Approximate values: calculated results with some random noise added.

For the binding energy (positive if they attract) (between neutral defects) for Al on Si's site next to Si on N's site in beta-Si3N4 (P63/m), the approximate HSE06 value is 2.99 eV.
Within approximate HSE06, the segregation energy (from the interior of Si0.75Ge0.25) for the Si0.75Ge0.25/Si(001) heterostructure with an interfacial Ge or Si atom replaced by Zn (areal density 1.69 × 10¹⁴ cm⁻²) (remark: the alloy is an ordered stand-in) comes to -0.03 eV.
The conduction offset (film less substrate) for the Ta2O5(100)/BaZnF4(110) interface, according to approximate r2SCAN+rVV10 with HSE06 band edges, is -1.60 eV.
Our approximate HSE06 estimate of the segregation energy (from the interior of GaN) for O incorporated on the N sublattice at the In0.25Ga0.75N-on-GaN(0001) interface (areal density 2.85 × 10¹⁴ cm⁻²) is -0.46 eV.
In the case of vanadium migration by the interstitial mechanism in CaF2 (Fm-3m, fluorite-type, charge +3, unpaired electrons: 2) (remark: r2SCAN's barrier changed by -0.44 eV from the smaller supercell to the larger, so it may not be converged in the cell's size), the migration barrier (in all three dimensions) from approximate r2SCAN is 2.9 eV.
Approximate r2SCAN | In migration by the vacancy mechanism in Mo (Im-3m, bcc, on Mo's site, paired with a vacancy of Mo) | vacancy formation energy | 2.93 eV
Turning to substitutional P on Ge site 6 (3 Ti, 1 Ge and 2 Si neighbors) in the amorphous Ti0.33(Si,Ge)0.67 contact film on Si0.5Ge0.5 (sample 3), the approximate r2SCAN (VASP, relaxed) shift of the electron barrier amounts to about 0.04 eV.
When the PdBi2/ML MoSSe (Se side down) junction (remark: this method failed a lab check: a barrier's change between two contacts, against spectra) is treated with approximate r2SCAN+rVV10 with HSE06 band edges, the electron barrier is 0.60 eV.
Checked the approximate r2SCAN+rVV10 with HSE06 band edges hole barrier from the lower sheet into the upper for 1L-BiClTe/1L-SnS2 (remark: this method failed a lab check: barrier for holes) and got -1.2 eV.
As for Bi in place of Ge or Si at the interface of Si0.5Ge0.5 on Si(001) (1.69×10¹⁴ per cm²) (remark: the alloy is an ordered stand-in), the segregation energy (from the interior of Si0.5Ge0.5) with approximate r2SCAN comes out at about -0.09 eV.
We consider Se incorporated on the As sublattice at the In0.25Ga0.75As-on-GaAs(001) interface (areal density 1.56 × 10¹⁴ cm⁻²), for which the approximate HSE06 segregation energy (from the interior of GaAs) is about -0.2 eV.
The electron barrier from the lower sheet into the upper obtained with approximate r2SCAN+rVV10 with HSE06 band edges for 1L-WTeS/1L-MoSeTe is about -0.97 eV.
